To the reader: each result here is what a machine-learned model estimates the named functional would give, not a calculation or measurement. Some random noise has been added.

[surrogate HSE06] The incremental binding energy (separate cluster and interstitial minus the combined complex, all neutral) for one platinum atom in an interstitial position attached to a single C4V defect in diamond cubic silicon is 1.76 eV.
The surrogate HSE06 data give the cluster binding energy (isolated neutral vacancy and dopants minus the neutral cluster) for a vacancy with one Sn and three Zn on neighbouring lattice sites in diamond cubic Si (Fd-3m) as 6.16 eV.
The surrogate HSE06 prediction for the binding energy (positive if they attract) (between neutral defects) of Ga on Ge's site next to Re on Ge's site in diamond-cubic Ge (Fd-3m) is -0.3 eV.
If you need the E_bind (isolated defects minus complex) for neutral pair from neutral constituents for the titanium-tantalum pair (Ti_i–Ta_i) in Si-I, surrogate HSE06 gives about 1.19 eV.
With the surrogate HSE06 functional, the pairing energy for neutral pair from neutral constituents (energy released on pairing) for the tungsten–copper complex (W_i–Cu_Si) in zinc-blende Si0.5Ge0.5 (ordered alloy) works out to 1.58 eV.
Modelling the complex formed when a single titanium interstitial joins the dopant-decorated vacancy PV in diamond cubic Si (remark: all defects neutral) with surrogate HSE06, one finds that the interstitial-to-cluster binding energy is 3.4 eV.
We report the surrogate HSE06 cluster binding energy (isolated neutral vacancy and dopants minus the neutral cluster) for a single Sb3V defect in diamond cubic Si as 4.47 eV.
The surrogate HSE06 value of the pair binding energy for neutral pair from neutral constituents (> 0 is attractive) for Nb on Ge's site next to interstitial Nb in zinc-blende SiGe (F-43m, an ordered alloy) is 1.8 eV.
Density functional theory with surrogate HSE06 puts the binding energy (positive if they attract) (between neutral defects) for a defect pair of the palladium interstitial and a tantalum-for-silicon substitution (Pd_i–Ta_Si) in zinc-blende Si0.5Ge0.5 (F-43m, an ordered alloy) at 1.7 eV.
The surrogate HSE06 functional places the total complex binding energy (summed formation energies of the neutral constituents minus that of the neutral cluster) for a cluster of one Zn and three Al substituted next to a vacancy in diamond cubic Si (Fd-3m) at 5.4 eV.
Surrogate HSE06 | the Cr_Si–As_Si pair in diamond cubic elemental silicon (Fd-3m, No. 227) | binding energy of the complex (neutral defects, energy cost of separating the pair) | 1.8 eV
